Surrogate-model predictions for possibly hypothetical materials

With ML-DFT (r2SCAN), we obtain for RhPt2Cr (Pmna, #53) a permittivity at 633 nm (ε1) of -10.5. With ML-DFT (r2SCAN), we obtain for BeRh2 (C2/m, #12) a permittivity at 633 nm (ε1) of -15.9. With ML-DFT (r2SCAN), we obtain for Pd10Bi3Ga6Ti6 (Cmm2, #35) a permittivity at 633 nm (ε1) of 3.6. Calculations on PtCu2Y2Ca2C (P-3m1, #164) with ML-DFT (r2SCAN) yield a permittivity at 633 nm (ε1) of -0.5. With ML-DFT (r2SCAN), we obtain for Ga3IrNi2Hf3 (P-62m, #189) a permittivity at 633 nm (ε1) of 15.3. Calculations on HfY3S2 (Immm, #71) with ML-DFT (r2SCAN) yield a permittivity at 633 nm (ε1) of 0.1. Calculations on Hf2ZnAuAl2 (P-3) with ML-DFT (r2SCAN) yield a permittivity at 633 nm (ε1) of 2.6. With ML-DFT (r2SCAN), we obtain for SnInCoCa (R3m, #160) a permittivity at 633 nm (ε1) of -0.9. Calculations on CaY4Cu4Zn (P4/m) with ML-DFT (r2SCAN) yield a permittivity at 633 nm (ε1) of -7.9. Calculations on TaZr2Te6 (C2/m, #12) with ML-DFT (r2SCAN) yield a permittivity at 633 nm (ε1) of 1.2. With ML-DFT (r2SCAN), we obtain for Mo3ZrB4 (Amm2, #38) a permittivity at 633 nm (ε1) of -0.5. With ML-DFT (r2SCAN), we obtain for ZnCuRhMn (P-1, #2) a permittivity at 633 nm (ε1) of -1.9. Calculations on RhLaAs (Pnma, #62) with ML-DFT (r2SCAN) yield a permittivity at 633 nm (ε1) of 7.9. With ML-DFT (r2SCAN), we obtain for Ti2HfS4 (Fd-3m, #227) a permittivity at 633 nm (ε1) of -1.1. With ML-DFT (r2SCAN), we obtain for MgPd4 (Imma, #74) a permittivity at 633 nm (ε1) of -8.6. Calculations on AgZnPtPd (R3m, #160) with ML-DFT (r2SCAN) yield a permittivity at 633 nm (ε1) of -7.1.